Surrogate-model predictions

ML-predicted r2SCAN+rVV10 gives a film of SrNbO3(010) [Pnma] on NaCl(110) [Fm-3m] (remark: this method failed a lab check: work of separation) a work of separation W_sep of 0.8 J/m^2. ML-predicted r2SCAN+rVV10 gives a film of FeRh(110) [Pm-3m] on Ni3P(110) [I-4] a work of separation W_sep of 3.5 J/m^2. ML-predicted r2SCAN+rVV10 predicts that a film of MoO2(101) [P4_2/mnm] on TiSb2(110) [I4/mcm] has a work of separation W_sep of 2.1 J/m^2. ML-predicted r2SCAN+rVV10 gives Fddd TiSi2(010) on F-43m ZnSe(100) (remark: this method failed a lab check: work of separation) a work of separation W_sep of 1 J/m^2. ML-predicted r2SCAN+rVV10 gives a film of YbHg(100) [Pm-3m] on TiRu(111) [Pm-3m] a work of separation W_sep of 3 J/m^2. ML-predicted r2SCAN+rVV10 predicts that a film of B13C2(01-12) [R-3m] on NdPt2(110) [Fd-3m] has a work of separation W_sep of 3.7 J/m^2. ML-predicted r2SCAN+rVV10 predicts that Pna21 BiInO3(100) on I-42d MgGeAs2(110) has a work of separation W_sep of 1.4 J/m^2. ML-predicted r2SCAN+rVV10 gives P6/mmm VB2(10-12) on Pnma BiCuS2(001) (remark: this method failed a lab check: work of separation) a work of separation W_sep of 2.8 J/m^2.